Estimated by a model fitted to DFT

{"compound": "polar orthorhombic HfO2", "system": "complex of As in place of one Hf atom and a Zr_Hf substitution", "method": "ML-estimated HSE06", "remark": "shallow levels aren't counted", "-1/-3 thermodynamic level (from VBM) [eV]": 4.84}
{"compound": "m-ZrO2", "system": "complex of an In atom occupying a Zr site and a Cr atom at an interstitial site", "method": "surrogate HSE06", "remark": "shallow levels aren't counted", "transition level above valence band (+3/+2) [eV]": 0.2}